ML-r2SCAN gives Zr5Sn3H (space group Pmm2) an electron-phonon resistivity at 300 K of 59 micro-ohm cm.